# Values estimated by a neural network

When trigonal CuGdAg2O4 [#164] is calculated with ML-r2SCAN, the estimated E_gap is 0.10 eV.

We ran ML-r2SCAN+U on orthorhombic AlNi2YSr2O7 [#46] and found that its hole effective mass mh* is 1.10 m_0.

When trigonal YLuO2S(0001) surface [#156] is calculated with ML-r2SCAN, the E_surf is 1.14 J/m2.

When TiAl(101) on LiF(110) (rock salt structure) is calculated with ML-r2SCAN+rVV10 with HSE06 band edges, the Schottky barrier Φn is 4.95 eV.

We ran ML-r2SCAN+rVV10 on monoclinic Cd2K2Te2Se [#12] and found that its hole effective mass mh* is 0.81 m_0.

When ZrRh2O5 [P21/c] is calculated with ML-HSE06, the estimated E_gap is 2.34 eV.

When monoclinic Ag3H29C6Br5N5 [#12] is calculated with ML-r2SCAN, the mean κ_lat at 300 K with no phonon–isotope scattering (r2SCAN phonon BTE) is 0.65 W/m-K.

We ran ML-r2SCAN on monoclinic MgTlB5O10 [#14] and found that its G is 69 GPa.

When monoclinic CdCu2GeO4 [#15] is calculated with ML-r2SCAN, the r2SCAN electronic dielectric constant is 5.38.

We ran ML-r2SCAN on hexagonal Ag2GaCuHf4 [#187] and found that its G is 43.3 GPa.

We ran ML-r2SCAN+rVV10 on monoclinic ZrAg2Ba2S5 [#12] and found that its electron band mass is 0.55 m_0.

We ran ML-r2SCAN on O in Pt at 750 K and found that its ΔG_seg at grain boundaries is -0.48 eV.

We ran ML-r2SCAN and r2SCAN+rVV10 on orthorhombic InYBa2Se5 [#36] and found that its clamped-ion dielectric permittivity ε(∞) is 6.12.

We ran ML-r2SCAN on tetragonal TlFr3F6 [#139] and found that its electron band mass is 0.69 m_0.

We ran ML-r2SCAN, with HSE06's ε∞ on orthorhombic Zn3Be3K6O16 [#51] and found that its total (electronic + ionic) dielectric constant is 6.8.

When orthorhombic Nb2SiC [#63] is calculated with ML-r2SCAN, the plasma energy ħω_p is 4.15 eV.

We ran ML-r2SCAN on In-doped Cu at 500 K and found that its ΔG_seg at grain boundaries is -0.56 eV.

When NaSrSnBiSeO8 [C2/c] is calculated with ML-HSE06, the estimated E_gap is 2.97 eV.

When tetragonal CoMn2 [#141] is calculated with ML-r2SCAN, the bulk modulus is 125 GPa.

When 1T-CrSe2 is calculated with ML-r2SCAN+rVV10, the G is 19.4 GPa.

We ran ML-r2SCAN on a neutral missing Zn atom in monoclinic ZnAuNi [#8] (at the Zn-rich extreme) and found that its defect formation enthalpy ΔHf is 1.24 eV.

When cubic CaCl2 [#226] is calculated with ML-r2SCAN and r2SCAN+rVV10, the clamped-ion dielectric permittivity ε(∞) is 2.73.

When rhombohedral HgSr2I4 [#166] is calculated with ML-r2SCAN+rVV10 (remark: without LO-TO splitting), the highest-frequency Γ mode without LO–TO splitting is 153 cm^-1.

When tetragonal zinc silicon arsenide (101) with a cubic scandium trialuminide (100) overlayer, coincidence cell 2 is calculated with ML-r2SCAN+rVV10 (remark: this method failed a lab check), the separation work is 1.38 J/m2.

When P-31m BaSb2O6(10-12) on I4/mmm Ba2ZrO4(001) is calculated with ML-r2SCAN+rVV10 (remark: this method failed a lab check), the separation work is 1.20 J/m2.

We ran ML-r2SCAN on monoclinic Rb2HF6B [#8] and found that its hole effective mass mh* is 25.0 m_0.

We ran ML-PBEsol on monoclinic Rh3Ir4Pd [#12] and found that its G is 182 GPa.

We ran ML-r2SCAN on orthorhombic PbZnCs2(111) surface [#63] and found that its E_surf is 0.19 J/m2.

We ran ML-r2SCAN on amorphous Ge-Fe-Ta-P (29 at.% Fe, 14 at.% Ta and 10 at.% P, balance Ge) (remark: a learned potential made the glass; the modulus is about 15% above a fully relaxed glass's) and found that its modulus of elasticity is 104 GPa.

When triclinic InSb7Mo16F48 [#1] is calculated with ML-r2SCAN+rVV10, the estimated E_gap is 1.79 eV.

When orthorhombic MgTi4N2 [#63] is calculated with ML-r2SCAN, the electrical resistivity at 300 K is 35.1 μΩ cm.

When orthorhombic GdSeO4F [#62] is calculated with ML-r2SCAN, the estimated E_gap is 4.88 eV.